Estimated by a model fitted to DFT

According to estimated r2SCAN+rVV10, Nd(0001) (P6_3/mmc) on HfRu(110) (Pm-3m) has a work of separation of 2.98 J/m².